Machine-learning estimates, not calculations

## cubic NdB$_{6}$ (111)/tetragonal BaNb$_{7}$O$_{9}$ (001)
ML-estimated r2SCAN+rVV10 results
W$_{sep}$: 1.1 J m-2

## W (100) (Pm$\bar{3}$n)/SiO$_{2}$ (100) (P4$_{1}$2$_{1}$2)
ML-estimated r2SCAN+rVV10 results
remark: this method failed a lab check: work of separation
W$_{sep}$: 2.8 J m-2

## rhombohedral B$_{13}$C$_{2}$ (01$\bar{1}$2)/cubic MgAu (110)
ML-estimated r2SCAN+rVV10 results
W$_{sep}$: 2.4 J m-2

## I4/mmm MoSi2(001) on R-3c Ni3C(10-14)
ML-estimated r2SCAN+rVV10 results
W$_{sep}$: 4.8 J m-2